Every entry in this file is a machine-learned estimate of what the listed functional would return, not a calculated or measured result. Some random noise has been added.

When the first-neighbour pair formed by Ta occupying one Ga site and one Hf atom in an interstitial position in zinc-blende GaAs is treated with ML-HSE06, the neutral binding energy (referenced to the two isolated neutral defects, positive if pairing is favoured) is 1.4 eV.
System: a complex of Cl on the N sublattice and the Zr interstitial at nearest-neighbour separation in wurtzite GaN; functional: ML-HSE06; defect-pair binding energy (all species neutral, positive for attraction): about -0.5 eV.
For a system consisting of the nearest-neighbour configuration of Fe at an interstitial site and a single Ti interstitial in anatase TiO2, the ML-HSE06 neutral-state binding energy is 0.08 eV.
According to ML-HSE06, the pair dissociation energy (energy needed to split the neutral pair into isolated neutral defects) for a pair of adjacent defects in bixbyite In2O3 comprising a single As atom replacing O and H substituting for O equals 0.35 eV.
With the ML-HSE06 functional, the binding energy for the nearest-neighbour pair of interstitial Mo and a single C atom replacing O in monoclinic HfO2 (remark: all defects neutral) works out to 5.4 eV.
ML-HSE06 puts the defect-pair binding energy for a pair of adjacent defects in LaAlO3 comprising interstitial Ti and substitutional H on the O site (remark: all defects neutral) at 1.9 eV.
Using ML-HSE06, we find that the defect-pair binding energy (all species neutral, positive for attraction) for a vacancy left by a missing O atom with the Nb_i defect as its nearest neighbour in anatase TiO2 is -0.15 eV.
For reference, the ML-HSE06 neutral-pair binding energy (positive when the pair is more stable than its separate neutral parts) for interstitial B next to interstitial Cl in GeO2 (P3121) is about 5.4 eV.
The entry for a pair of adjacent defects in TiO2 (P42/mnm) comprising S at a site normally held by O and vanadium substituting for Ti records the ML-HSE06 binding energy (energy released when two neutral defects form a neutral pair) as 0.2 eV.
The table lists the ML-HSE06 pair dissociation energy (energy needed to split the neutral pair into isolated neutral defects) for substitutional Sc on the C site and Ni occupying one C site in adjacent positions in the diamond lattice as about 2.58 eV.
